ML-DFT-r2SCAN gives intermetallic SrMg4Mn4Sn7 (space group Amm2) an ωp,min of 1.9 eV.
ML-DFT-r2SCAN predicts that intermetallic Hf2RhIr3Mg4 (space group P-4m2) has an ωp,min of 3.8 eV.
ML-DFT-r2SCAN predicts that Y15Ga6GeIr5 (space group P4/mmm) has an ωp,min of 1.5 eV.
ML-DFT-r2SCAN gives HoRu2Si2 (holmium ruthenium silicide) (space group I4/mmm) an ωp,min of 4.2 eV.